Estimated by a model fitted to DFT

ML-predicted r²SCAN+rVV10 gives a rhombohedral RbLuO$_2$(10-14)/cubic rubidium iodide (110) junction a work of separation of 0.4 J/m². ML-predicted r²SCAN+rVV10 predicts that a cubic MgAu(111)/β-WP$_2$(111) junction has a work of separation of 1.9 J/m². ML-predicted r²SCAN+rVV10 gives a cubic TiW(100) [bcc (100)]/rhombohedral RbLaO$_2$(0001) junction (remark: this method failed a lab check: work of separation) a work of separation of 0.4 J/m². ML-predicted r²SCAN+rVV10 predicts that P63/mmc Ru2B3(10-11) on F-43m InAs(100) (remark: this method failed a lab check: work of separation) has a work of separation of 2.3 J/m².